Within ML-DFT (r2SCAN), a-Al2O3 covered by crystalline HfMgN2 (remark: a learned potential made the glass) is found to have an unrelaxed work of adhesion of 1.9 J/m^2.
a-HfO2 covered by largely disordered AlTc, with 4.5 O/nm² at the interface was studied in ML-DFT (r2SCAN) (remark: a learned potential made the glass), where its unrelaxed work of adhesion equals 3.3 J/m^2.